# Machine-learning estimates

ML-r2SCAN+rVV10 run on Cs3 Pd4 Sn2 [P6̄] finished: enthalpy of formation = -0.25 eV/atom